Surrogate-model predictions for materials that may not exist

formula & symmetry & system & functional & result \\
\hline
SrIn2 & No. 36 & - & ML-r2SCAN & resistivity times mean free path along best axis 42.0 ×10⁻¹⁶ Ω m² \\
FrLaSi2Te2O12 & P-3 & - & ML-r2SCAN+rVV10 & Young's modulus 120 GPa \\
Co4Ag & No. 87 & - & ML-r2SCAN & magnetisation 1.469 T \\
scheelite thulium vanadate & - & at a temperature of 300 K & ML-r2SCAN & tunnelling percent of conductivity 5.3 \\
Na4LaCe3Se5S12 & No. 4 & at a temperature of 300 K & ML-r2SCAN+rVV10 & heat capacity weighted anharmonic linewidth percent of frequency 4.44 \\
(1 0 0) TaAgY2O6 surface & No. 15 & from the bulk band edges & ML-r2SCAN & electron affinity 1.96 eV \\
Sr4Ca8HfZr2N12 & No. 2 & - & ML-r2SCAN & gap slope with pressure 17 meV/GPa \\
Fm-3m CoSi2(111) with an I-42m V3S(110) overlayer & - & - & ML-r2SCAN+rVV10 & contact potential -1.60 eV \\
Ba3CaSi2O8 & No. 44 & - & ML-r2SCAN shifted to the HSE06 gap & efficiency of an ideal solar cell 0.5 μm thick by direct absorption 0.0 % \\
Te3N5 & No. 13 & - & ML-r2SCAN+U & isochoric specific heat at 298 K 0.340 J/(g K) \\
barium tellurite & No. 14 & - & ML-r2SCAN shifted to the HSE06 gap & efficiency of an ideal solar cell 0.5 μm thick by direct absorption 0.0 % \\
AcGaV & R-3m & neutral V vacancy & ML-r2SCAN & change of the net moment by a vacancy 2.047 μB \\
Hf3Co2Ru & P4/mmm & - & ML-r2SCAN & states at Fermi level with spin-orbit coupling 0.382 per eV per atom \\
VCr2Pd3 & No. 65 & - & ML-r2SCAN & hydrostatic bulk modulus 149 GPa \\
BiIn2Se4 & No. 126 & - & ML-r2SCAN+rVV10 & elastic constant (C44) 14.2 GPa \\
FeCuAu2Ga2 & No. 164 & - & ML-r2SCAN & transverse sound speed 1.45 km/s \\